Machine-learning estimates, not calculations

According to ML-estimated HSE06, the (Na_Zr–H_i) defect complex in m-zirconium(IV) oxide has an E_bind (Na_Zr¹⁻ + H_i¹⁺ -> (Na_Zr–H_i)⁰, isolated defects minus complex) of 0.78 eV.
According to ML-HSE06, the (Li_Al–Sr_Al) defect complex in corundum (aluminum(III) oxide) has an E_bind (Li_Al⁰ + Sr_Al¹⁻ -> (Li_Al–Sr_Al)¹⁻, isolated defects minus complex) of 1.55 eV.
At the estimated HSE06 level, the (Mo_Hf–Sc_Hf) defect complex in monoclinic hafnium(IV) oxide (space group P21/c) shows an E_bind (neutral defects, isolated defects minus complex) of 2.97 eV.
According to ML-HSE06, Sr on Hf's site next to interstitial Co in HfZrO4 (space group Pc) (an ordered alloy) has an E_bind (Sr_Hf⁰ + Co_i³⁺ -> (Sr_Hf–Co_i)³⁺, isolated defects minus complex) of 0.81 eV.
According to estimated HSE06, the (F_i–O_i) defect complex in low quartz (silicon(IV) oxide) has an E_bind (neutral defects, isolated defects minus complex) of 1.91 eV.
At the ML-HSE06 level, the (Y_Ga–Cu_i) defect complex in wurtzite gallium mononitride shows an E_bind (Y_Ga⁰ + Cu_i²⁺ -> (Y_Ga–Cu_i)²⁺, isolated defects minus complex) of 0.23 eV.
At the ML-predicted HSE06 level, cobalt in an interstitial position next to vanadium in an interstitial position in diamond cubic elemental silicon shows an E_bind (Co_i¹⁺ + vanadium_i⁰ -> (Co_i–vanadium_i)¹⁺, isolated defects minus complex) of 0.59 eV.
According to ML-HSE06, the (Cr_C–P_C) defect complex in 3C-carborundum (space group F-43m) has an E_bind (E_F = E_v + E_g/2, isolated defects minus complex) of -0.33 eV.